formula & method & remark & E_c − E_F at the interface [eV] \\
\hline
Fm-3m Al(110) on P-3m1 CaO2H2(0001) & ML-r²SCAN+rVV10 with HSE06 band edges & this method failed a lab check & 2.33 \\